Bi2CdMnO6 (C2/c) by ML-r²SCAN+U => electron effective mass 1.23 mₑ
Zn(0001)/Ca-terminated CaSnO3(010) (orthorhombic perovskite type) by ML-r²SCAN+rVV10 with HSE06 band edges => n-SBH 0.59 eV
amorphous Fe44Co13Nb13P30 by ML-r²SCAN (remark: a learned potential made the glass) => formation energy per atom (E_form) -0.29 eV per atom
Fm-3m Ag(110) on Pm-3m ErMg(100) by ML-r²SCAN+rVV10 (remark: this method failed a lab check) => interface separation energy 2.64 J/m^2